Approximate values from a learned model for materials that may not exist (not first-principles results).

Calculations on Fm-3m AgBr(100) on P4/nmm Ba2OTe(001) with ML-r2SCAN+rVV10 yield an interface dipole of 1.6 eV.

With ML-r2SCAN+rVV10, we obtain for trigonal CaO₂H₂ (0001) on a SnSe (100) [Pnma] substrate an interface dipole of -0.8 eV.

Calculations on cubic AcH₂ (111) on a monoclinic As₂Te₃ (001) substrate with ML-r2SCAN+rVV10 yield an interface dipole of -1.9 eV.

Calculations on rhombohedral RbSmSe₂ (101̄4) on a rhombohedral ZnPtF₆ (011̄2) substrate with ML-r2SCAN+rVV10 yield an interface dipole of -2.1 eV.